Neural-network predictions for known or invented materials (not first-principles results).

formula	space group	method	formation energy per atom [eV/atom]
orthorhombic LiCrPdF11	Pbca	ML-r2SCAN+U	-2.01